Compound & Functional & Remark & Effective work function [eV] \\
\hline
alumina–crystalline W$_3$TaC$_4$ interface, with 7 O/nm² at the interface & ML-DFT (r2SCAN) & a learned potential made the glass; this method failed a lab check & 4.67 \\
zirconia–largely disordered WTi interface & ML-DFT (r2SCAN) & a learned potential made the glass; this method failed a lab check & 3.70 \\
alumina–TiW interface, with 4.5 O/nm² at the interface & ML-DFT (r2SCAN) & a learned potential made the glass; this method failed a lab check & 4.01 \\
AlY on amorphous HfO2 & ML-DFT (r2SCAN) & a learned potential made the glass; this method failed a lab check & 3.31 \\
Hf3W on amorphous Al2O3 & ML-DFT (r2SCAN) & a learned potential made the glass; this method failed a lab check & 3.63 \\
zirconia–Zn$_3$Ba interface & ML-DFT (r2SCAN) & a learned potential made the glass; this method failed a lab check & 3.54 \\
zirconia–crystalline RhW interface, with 4.5 O/nm² at the interface & ML-DFT (r2SCAN) & a learned potential made the glass; this method failed a lab check & 4.62 \\
hafnium oxide–Ru$_3$Y interface & ML-DFT (r2SCAN) & a learned potential made the glass; this method failed a lab check & 3.67 \\